Surrogate-model predictions

* m-ZrO2, pair made of the H interstitial and a Cu-for-Zr substitution: ML-HSE (remark: shallow levels aren't counted) transition level below conduction band (+2/+1) 4.99 eV
* wurtzite GaN [P6_3mc, No. 186], pair made of the Cu interstitial and a W-for-Ga substitution: ML-HSE binding energy (positive if they attract) (W_Ga(+3) + Cu_i(+1) → W_Ga–Cu_i(+4)) -1.07 eV
* ferroelectric orthorhombic HfO2, pair made of a W-for-Hf substitution and a Be-for-Hf substitution: estimated HSE binding energy (positive if they attract) (Be_Hf(-2) + W_Hf(+1) → Be_Hf–W_Hf(-1)) 0.72 eV
* 4H-SiC [P63mc], interstitial Fe next to interstitial N: ML-predicted HSE (remark: shallow levels aren't counted) transition level below conduction band (+1/0) 1.4 eV
* theta-Al2O3, pair made of a Zr-for-Al substitution and a Li-for-Al substitution: ML-predicted HSE binding energy (positive if they attract) (between neutral defects) 5.07 eV
* zinc-blende CdTe, pair made of a P-for-Te substitution and a Mg-for-Cd substitution: surrogate HSE binding energy (positive if they attract) (Mg_Cd(0) + P_Te(+1) → Mg_Cd–P_Te(+1)) 0.29 eV
* rutile (TiO2), pair made of a Cu-for-Ti substitution and a C-for-O substitution: ML-predicted HSE binding energy (positive if they attract) (C_O(+6) + Cu_Ti(-2) → C_O–Cu_Ti(+4)) 1.77 eV
* cubic C [Fd-3m, No. 227], pair made of substitutional S and substitutional F: estimated HSE (remark: shallow levels aren't counted) transition level above valence band (+1/0) 2.2 eV
* HfZrO4 [Pc], Na on Hf's site next to Ti on Hf's site, an ordered alloy: ML-predicted HSE binding energy (positive if they attract) (between neutral defects) 0.48 eV
* 2H-WSe2, pair made of the Cl interstitial and a Sr-for-W substitution: ML-HSE binding energy (positive if they attract) (Sr_W(-1) + Cl_i(+1) → Sr_W–Cl_i(0)) 1.26 eV
* wurtzite AlN [P63mc], Ca on Al's site next to In on Al's site: ML-estimated HSE (remark: shallow levels aren't counted) transition level above valence band (+1/0) 0.49 eV
* rock-salt MgO [Fm-3m, No. 225], vacancy-mediated Cl diffusion on the O sublattice, 3+ charge state: ML-predicted r²SCAN migration barrier 2.26 eV
* hexagonal La2O3, pair made of a vacancy on the O sublattice and a B-for-La substitution: ML-predicted HSE (remark: shallow levels aren't counted) transition level above valence band (+3/+2) 0.64 eV
* alpha-Ge, pair made of substitutional Li and substitutional La: surrogate HSE binding energy (positive if they attract) (La_Ge(0) + Li_Ge(-1) → La_Ge–Li_Ge(-1)) 1.72 eV
* diamond cubic Si, pair made of substitutional Pd and substitutional C: surrogate HSE binding energy (positive if they attract) (between neutral defects) 0.62 eV
* GeO2 [P3121], B migration by the interstitial mechanism, α-quartz, charge +1: estimated r²SCAN migration barrier 1.57 eV
* zinc-blende AlAs [F-43m], Li on Al's site next to interstitial H: estimated HSE binding energy (positive if they attract) (Li_Al(0) + H_i(+1) → Li_Al–H_i(+1)) 0.79 eV
* zinc-blende InP [F-43m, No. 216], pair made of a S-for-P substitution and a Ga-for-P substitution: estimated HSE (remark: shallow levels aren't counted) transition level above valence band (0/-1) 0.88 eV
* wurtzite ZnO [P6_3mc, No. 186], pair made of a P-for-O substitution and a N-for-O substitution: estimated HSE binding energy (positive if they attract) (N_O(+1) + P_O(+1) → N_O–P_O(+2)) 2.33 eV
* α-quartz SiO2, pair made of the Fe interstitial and a Ga-for-Si substitution: surrogate HSE binding energy (positive if they attract) (between neutral defects) 4.48 eV
* CuAu-I ordered InGaAs2 [P-4m2], B on Ga's site next to Zr on Ga's site, an ordered alloy: ML-HSE binding energy (positive if they attract) (B_Ga(0) + Zr_Ga(+1) → B_Ga–Zr_Ga(+1)) 0.03 eV
* zircon-type ZrSiO4 [I4_1/amd, No. 141], migration of the Sn interstitial, 2+ charge state: surrogate r²SCAN migration barrier 0.66 eV
* orthorhombic YF3 [Pnma, No. 62], migration of the Cu interstitial, 1+ charge state: surrogate HSE migration barrier 1.08 eV
* InGaZnO4 [P2/m], Co migration by the interstitial mechanism, ordered crystalline, charge +1: surrogate r²SCAN migration barrier 0.5 eV